These calculated values have been blurred a little, so none is exact

{"formula": "wurtzite GaN", "case": "defect pair of an In substitutional on Ga and a Cd substitutional on Ga", "xc": "approximate DFT-HSE06", "binding energy (positive if they attract) (between neutral defects) [eV]": 0.23}
{"formula": "β-Si3N4", "case": "defect pair of an interstitial H atom and a C substitutional on Si", "xc": "approximate DFT-HSE06", "transition level above valence band (-1/-3) [eV]": 4.74}
{"formula": "zinc-blende GaP", "case": "defect pair of a Zn substitutional on Ga and a Zn substitutional on Ga", "xc": "approximate DFT-HSE06", "transition level above valence band (0/-1) [eV]": -0.13}
{"formula": "CuAu-I ordered InGaAs2", "sg": "P-4m2", "case": "S on As's site next to Te on As's site, an ordered alloy", "xc": "approximate DFT-HSE06", "binding energy (positive if they attract) (S_As(+1) + Te_As(+1) → S_As–Te_As(+2)) [eV]": -0.62}